## Bi(0001)/corundum-type In$_2$O$_3$(11$\bar{2}$0) interface
ML-r2SCAN+rVV10 results
remark: this method failed a lab check
work of interfacial separation per unit area: 0.6 J/m^2

## Ca$_2$N–monolayer MoSe$_2$ interface
ML-r2SCAN+rVV10 with HSE06 band edges results
remark: this method failed a lab check
Φ$_{Bn}$: 0.5 eV

## Si$_{13}$Ta$_{13}$Ti$_{57}$Zr$_{17}$ glass
ML-r2SCAN results
remark: a learned potential made the glass
formation energy E$_f$: -0.1 eV atom⁻¹

## P4/mmm TiAlN2(001) [rock salt (100)] on I-42d CuInS2(101)
ML-r2SCAN+rVV10 results
remark: this method failed a lab check
interface separation energy: 1.6 J/m^2

## Ag$_2$PtBr$_3$Cl$_3$ (space group R$\bar{3}$)
ML-HSE06 results
ε$_∞$: 4.9

## MgAu$_3$Al$_5$ (space group P4/nmm)
ML-r2SCAN results
ΔE$_f$: -0.4 eV atom⁻¹

## PbZr0.25Ti0.75O3/SrSnO3 heterojunction (substrate: BiAl0.5Sc0.5O3(001))
an ML model of a dielectric-dependent hybrid+SOC results
remark: this method failed a lab check
conduction band lineup (SrSnO$_3$ measured from PbZr$_{0.25}$Ti$_{0.75}$O$_3$): 0.5 eV

## HfCoRe$_2$P (space group P4/mmm)
ML-r2SCAN results
ΔE$_f$: -0.4 eV atom⁻¹

## amorphous Ti$_{0.59}$Si$_{0.34}$Ta$_{0.07}$O$_{2.035}$
ML-r2SCAN results
remark: a learned potential made the glass
predicted energy gap including band tails: 3.0 eV

## Sr$_6$Ag$_6$AsP$_4$N (space group I4/mmm)
ML-r2SCAN results
ΔE$_f$: -0.8 eV atom⁻¹

## crystalline PdZn/Al$_2$O$_3$ gate stack
ML-r2SCAN results
remark: a learned potential made the glass; this method failed a lab check
metal gate effective work function: 4.6 eV

## Os(0001)/Ti$_5$Si$_3$(10$\bar{1}$0) interface
ML-r2SCAN+rVV10 results
remark: this method failed a lab check
work of interfacial separation per unit area: 5.1 J/m^2